formula, method, remark, work per unit area to separate the interface without relaxation [J/m2]
amorphous HfSiO4 with a CuPt metal gate, ML-r2SCAN, a learned potential made the glass, 0.89
amorphous Al2O3 with a BeW metal gate, ML-r2SCAN, a learned potential made the glass, 2.52
amorphous SiO2 with a Co3Sr metal gate, ML-r2SCAN, a learned potential made the glass, 1.91
crystalline Al3WN4 on amorphous Al2O3, ML-r2SCAN, a learned potential made the glass, 2.28
amorphous HfO2 with a crystalline Ni3Co metal gate, ML-r2SCAN, a learned potential made the glass, 1.58
amorphous Al2O3 with a Ca3Ir metal gate, ML-r2SCAN, a learned potential made the glass, 2.43
YLu on amorphous SiO2, ML-r2SCAN, a learned potential made the glass, 3.78
amorphous ZrO2 with a SrTl metal gate, ML-r2SCAN, a learned potential made the glass, 2.34
amorphous HfO2 with a largely disordered Au3Ir metal gate, ML-r2SCAN, a learned potential made the glass, 1.00
"amorphous Al2O3 with a crystalline Cd3WN4 metal gate, interfacial oxygen 4.5 nm⁻²", ML-r2SCAN, a learned potential made the glass, 2.62
amorphous Al2O3 with a Ta3Mn metal gate, ML-r2SCAN, a learned potential made the glass, 2.88
amorphous SiO2 with a HfW metal gate, ML-r2SCAN, a learned potential made the glass, 3.05
"amorphous Al2O3 with a crystalline IrW metal gate, interfacial oxygen 7 nm⁻²", ML-r2SCAN, a learned potential made the glass, 1.71
amorphous Al2O3 with a Ta3Hf metal gate, ML-r2SCAN, a learned potential made the glass, 3.41
amorphous HfO2 with a crystalline MoNiC2 metal gate, ML-r2SCAN, a learned potential made the glass, 1.50
LuTa on amorphous HfSiO4 with 4.5 O/nm² between them, ML-r2SCAN, a learned potential made the glass, 2.68